A fitted model's guesses for real and hypothetical materials (not calculations)

At the ML-r2SCAN level, SrFe2Cu2Mo2O12 [P1] shows a hole effective mass of 11.9 m₀.
According to ML-r²SCAN+U, aluminum chromium rhodium oxide (AlCr12Rh7O48) [Cm] has a hole effective mass of 7.0 m₀.
At the ML-r2SCAN level, Li3Ca2RhO6 [C2/m] shows a hole effective mass of 4.8 m₀.
At the ML-r2SCAN level, radium silver gold sulfide (RaAgAuS2) [Cmme] shows a hole effective mass of 0.46 m₀.
According to ML-r²SCAN+U, NiH2P2O7 [C2/c] has a hole effective mass of 8.2 m₀.
According to ML-r2SCAN, AgIrTaO6 [P42nm] has a hole effective mass of 2.51 m₀.
According to ML-r2SCAN, NaBaYH6 [P3] has a hole effective mass of 1.66 m₀.
At the ML-r2SCAN level, Gd3Al3MoO12 [P-1] shows a hole effective mass of 5.3 m₀.
At the ML-r²SCAN+rVV10 level, potassium tin hydride (KSnH) [P2_1/m] shows a hole effective mass of 0.58 m₀.
According to ML-r²SCAN+rVV10, Li3SbO4 [Pnma] has a hole effective mass of 4.9 m₀.
At the ML-r²SCAN+rVV10 level, C6H4MnN4S2 [P2_1/m] shows a hole effective mass of 10.6 m₀.
At the ML-r2SCAN level, RaSO4 [P2_1/c] shows a hole effective mass of 9.3 m₀.